Estimates for ideal, clean interfaces

ML-r²SCAN+rVV10 run on rhombohedral antimony triiodide (01-12) grown on cubic silver chloride (100) finished: work of separation = 0.37 J/m²
ML-r²SCAN+rVV10 run on hexagonal titanium monoselenide (10-10) grown on monoclinic Ga4GeO8(001) (remark: this method failed a lab check: work of separation) finished: work of separation = 1.18 J/m²
ML-r²SCAN+rVV10 run on L12 trinickel silicide (111) grown on monoclinic molybdenum dioxide (100) finished: work of separation = 1.76 J/m²
ML-r²SCAN+rVV10 run on cubic PtAl(111) grown on body-centered cubic molybdenum(111) finished: work of separation = 4.51 J/m²
ML-r²SCAN+rVV10 run on strontium(111)/Mg-terminated potassium magnesium fluoride (001) (cubic perovskite structure) interface (remark: this method failed a lab check: a work of adhesion's change between two substrates) finished: work of separation = 0.41 J/m²
ML-r²SCAN+rVV10 run on I4/mmm Gd2BiO2(001) on Im-3m W(110) finished: work of separation = 3.53 J/m²
ML-r²SCAN+rVV10 run on cubic lead selenide (110) grown on orthorhombic scandium(III) sulfide (001) finished: work of separation = 0.7 J/m²
ML-r²SCAN+rVV10 run on hexagonal Mo2GaC(0001) grown on monoclinic Ni3Sn4(20-1) finished: work of separation = 3.67 J/m²